A fitted model's guesses for possibly hypothetical materials (not simulated directly).

C14H15NO [P-1], (100) surface, from the bulk band edges by ML-r²SCAN -> ionization potential 5.26 eV
Ag2CO3 [P21/m], (10-1) surface plane, from the bulk band edges by ML-HSE -> ionization potential 5.84 eV
ThNI [R-3m], (11-23) surface plane, from the bulk band edges by ML-HSE -> ionization potential 5.63 eV
Ba4NaTh2InTe10 [R-3m], (01-12) surface plane, from the bulk band edges by ML-HSE -> ionization potential 4.92 eV
Cs2KTiBr6 [Immm], (103) surface plane, from the bulk band edges by ML-HSE -> ionization potential 5.81 eV
Ba3Bi2(AsO4)4 [C2/c], (110) surface plane, from the bulk band edges by ML-r²SCAN -> ionization potential 6.58 eV
Ba2TiCr2Si2NO14 [P-1], (110) surface plane, from the bulk band edges by ML-HSE -> ionization potential 7.27 eV
LiTlCl4 [C2/m], (31-2) surface, from the bulk band edges by ML-HSE -> ionization potential 8.64 eV
GeReF6 [R-3m], (01-12) surface plane, from the bulk band edges by ML-HSE -> ionization potential 7.41 eV
cubic Ni-I boracite (Ni3B7O13I), (110) surface plane, from the bulk band edges by ML-r2SCAN+U -> ionization potential 7.22 eV
Sb2F7 [P21/m], (010) surface plane, from the bulk band edges by ML-HSE -> ionization potential 8.98 eV
C17H17NO [P21], (10-1) surface plane, from the bulk band edges by ML-HSE -> ionization potential 5.78 eV
RbTi4O9 [P1], (10-1) surface plane, from the bulk band edges by ML-r²SCAN -> ionization potential 6.22 eV
LaCrS3 [Pnma], (100) surface plane, from the bulk band edges by ML-r²SCAN -> ionization potential 5.51 eV
Mg3In2O6 [P21/m], (111) surface plane, from the bulk band edges by ML-r²SCAN -> ionization potential 5.90 eV
NaHN3Cl2F9 [Pnnm], (100) surface plane, from the bulk band edges by ML-HSE -> ionization potential 8.86 eV
BaZr(VO4)2 [C2/m], (110) surface plane, from the bulk band edges by ML-HSE -> ionization potential 9.06 eV
Cs2CoSn2Te3S3 [P-1], (10-1) surface plane, from the bulk band edges by ML-r2SCAN+rVV10 -> ionization potential 4.63 eV
MgMoF6 [R-3], (01-12) surface, from the bulk band edges by ML-r2SCAN+U -> ionization potential 7.94 eV
Fr2K3Rb4Al3F18 [P-1], (010) surface, from the bulk band edges by ML-HSE -> ionization potential 7.46 eV
YAgTeSe [R-3m], (11-20) surface plane, from the bulk band edges by ML-r2SCAN+rVV10 -> ionization potential 5.20 eV
MnCd4Te5 [I-4m2], (100) surface plane, from the bulk band edges by ML-r2SCAN+rVV10 -> ionization potential 5.57 eV
AuSbF6 [R-3], (11-20) surface, from the bulk band edges by ML-HSE -> ionization potential 8.39 eV
SrAgTeF [P4/nmm], (102) surface plane, from the bulk band edges by ML-r²SCAN -> ionization potential 4.31 eV
Ba2BiInS5 [Pnma], (100) surface plane, from the bulk band edges by ML-HSE -> ionization potential 6.26 eV
Bi2GaS4Cl [C2/m], (100) surface, from the bulk band edges by ML-r2SCAN+rVV10 -> ionization potential 6.82 eV
YP3O9 [P21/m], (10-1) surface plane, from the bulk band edges by ML-r²SCAN -> ionization potential 8.48 eV
NbH30C12NO8 [C2], (100) surface plane, from the bulk band edges by ML-HSE -> ionization potential 5.98 eV
Cs2Ni3O8 [C2/m], (110) surface plane, from the bulk band edges by ML-r2SCAN+U -> ionization potential 4.18 eV
Ba2PdUO6 [C2/m], (001) surface, from the bulk band edges by ML-HSE -> ionization potential 3.92 eV
Al(SH)Se [Cm], (10-1) surface, from the bulk band edges by ML-HSE -> ionization potential 6.64 eV
ScZnAsO [P4/nmm], (101) surface plane, from the bulk band edges by ML-r²SCAN -> ionization potential 3.90 eV